ML estimates for known or invented materials

With ML-GGA-PBEsol, we obtain for triclinic YScTi₂Al₆Fe₉Ru in P1 a heat of formation of -0.4 eV per atom. With ML-r²SCAN, we obtain for Sc4C2TeS in P-6m2 a heat of formation of -1.3 eV per atom. With ML-r²SCAN, we obtain for Au2Zn3Bi in Pm a heat of formation of -0.1 eV per atom. Calculations on triclinic RuAlSi₂P₅ in P1 with ML-r²SCAN yield a heat of formation of -0.5 eV per atom. With ML-r2SCAN+rVV10, we obtain for TlMnNpSe3 in P21/m a heat of formation of -1.2 eV per atom. Calculations on trigonal Ba₂Pt₆InGe in P3m1 with ML-r²SCAN yield a heat of formation of -0.7 eV per atom. Calculations on orthorhombic ZrTi₂Bi in Cmcm with ML-r²SCAN yield a heat of formation of -0.3 eV per atom. With ML-r²SCAN, we obtain for cubic Y₂Mg₄Zn₂GaIr₂ in F-43m a heat of formation of -0.5 eV per atom.